A fitted model's guesses for known or invented materials (not calculations).

Calculations on Rb3MgH5 [I4/mcm] with ML-r2SCAN meta-GGA yield a static k value of 8.1.

With ML-r²SCAN and HSE06, we obtain for Rb3Mg3Mn2H7F5 [I4/mcm] a static k value of 9.2.

Calculations on Tm4Hf3Te4S7O29 [Cc] with ML-r2SCAN meta-GGA yield a static k value of 13.0.

Calculations on Ba3Ge2O6 [P2/m] with ML-PBEsol+U yield a static k value of 17.1.